Output of a DFT surrogate

TiW7 [No. 166] was studied in ML-DFT-r2SCAN, where its speed of sound (longitudinal) equals 5.18 km s⁻¹.
Within ML-r2SCAN with spin–orbit coupling, RbH5As2O8 [No. 15] is found to have a magnitude of the valence-band spin splitting of 0.00 meV.
Within ML-DFT-r2SCAN, RbNd2CuS4 [No. 63] (at 300 K) is found to have a phonon frequency at which cumulative κ_lat reaches 50% of the total of 41.6 1/cm.
Interstitial Te in TlYTe2 [R-3m] (in the growth that favours it most) was studied in ML-r2SCAN+rVV10 with HSE06 band edges (remark: further charges may be stable), where its defect formation energy of the 0 charge state for EF at the valence band edge equals 1.83 eV.